# Estimates from a network trained on simulations for real and hypothetical materials

formula	space group	case	theory	formation energy of a close antisite pair [eV]
Sr3TiPaO7	I4mm, No. 107	(Ti_Pa + Pa_Ti) defect complex, charge: 0	ML-r2SCAN+U	-0.10
LaSbTe3	R3m, No. 160	(Sb_La + La_Sb) defect complex, charge: 0	ML-r2SCAN+rVV10	-0.08
Fe2Rh5GaB2	P4/mbm, No. 127	(Ga_Fe + Fe_Ga) defect complex, charge: 0	ML-r2SCAN	0.75
La2Mo4O15	P2_1/c, No. 14	(Mo_La + La_Mo) defect complex, charge: 0	ML-r2SCAN	5.33